Estimates, from a fitted model

ML-estimated volume per atom [Å³]
MnAgC₃N₃O (P2₁/c) is 17.01
OsAs₈H₇BrO₂ is 16.85
Er₃Ge₅N₉O is 12.78
Na₄SrMgBr₄O₁₀ is 15.82
NaVSe₂F₆ (C2/c) is 15.83
YBi₃ is 29.5
CrSbH₄C₂O₂ is 12.70
K4Ba2S5O10 is 18.57
BAsH₉C₆Br₃ is 13.84
Mg₂VBiO₆ is 12.87
Y2Sn3Rh is 23.2
CuBi₂P₂H₆S₁₂ is 18.68
Ge0.6Si0.4O2 is 12.95
HfH₉C₁₀S₂N₉ is 12.92
Ca₂FeIrS₆ (C2/m) is 19.74
In₃Cu₂GeS₈ is 21.3
Ti₆CCl₁₅ is 22.2
RbZrMn₀.₂₅Co₀.₇₅F₇ (Cmcm) is 14.99
NaSrMn₂BeO₆F is 11.26
Sr₃Er₂P₄S₁₆ is 23.4
Ce2Y3Pd is 30.2
Zn₂PH₃O₆ is 10.24
BaGa₁₂Os₄ is 17.83
La₁₄S₉N₈ is 22.7